* orthorhombic bismuth oxysulfide (011)/cubic lead titanate (100): ML-r2SCAN+rVV10 with HSE06 band edges E_v(film) - E_v(substrate) 0.4 eV
* fcc copper, Al in dilute solid solution: ML-r2SCAN dissolution energy from the elemental solute -0.8 eV
* C32H30CoN2O10 (space group P-1), (01-1) surface: ML-r2SCAN+rVV10 surface formation energy 0.2 J/m2
* monoclinic Sc4BaO7 (space group C2/c, #15): ML-r2SCAN κ_L (avg., isotopically pure, 300 K, r2SCAN-BTE) 4 W/m-K
* FrAlS2 (space group C2/c): ML-HSE06 predicted energy gap 4.4 eV
* orthorhombic ScSi4N5 (0 1 0) surface (space group Immm, #71): ML-RPBE CO adsorption energy (RPBE) -0.8 eV
* hexagonal CuSmGe (space group P-62m, #189): ML-r2SCAN ρ(300 K) 55 μΩ cm
* tetragonal RhCaSiN (1 0 0) surface (space group P4/nmm, #129): ML-PBEsol vacuum work function 3.4 eV
* rhombohedral Sn3Nb2Zr2O (space group R-3m, #166): ML-r2SCAN rigidity modulus 58 GPa
* amorphous Zn42Si38Ga13Al7 oxide: ML-r2SCAN+rVV10 (remark: a learned potential made the glass) per-atom formation energy -2.4 eV/atom
* 1L-SnS2 supported on ruthenium(0001): ML-r2SCAN+rVV10 unrelaxed work of separation W_sep 6.3 J/m2
* Bi2Te2S (space group R-3m), N on Te's site: ML-HSE06 (remark: further charges may be stable) (-/0) defect level above the top of the valence band 0.0 eV
* orthorhombic Zn7CdMg40N32 (space group Imm2, #44): ML-r2SCAN+rVV10 compression modulus 122 GPa
* orthorhombic CrBi2O6 (space group Pca21, #29): ML-r2SCAN hole effective mass 4 m₀
* triclinic HfPr2P2F4 (space group P1, #1): ML-HSE06 (remark: 4f levels left out) predicted energy gap 1.0 eV
* monolayer SnS2 on CuZn(110): ML-r2SCAN+rVV10 unrelaxed work of separation W_sep 4.7 J/m2